ML estimates for real and hypothetical materials (not first-principles results).

## BaSrCu2Te3S9 (space group C2/c, #15)
ML-GW (G0W0 from r2SCAN) results
predicted band gap: 1.71 eV

## Sr3RuN5 (space group P4/ncc), (102) surface
ML-r2SCAN+rVV10 results
surface formation energy: 0.89 J m⁻²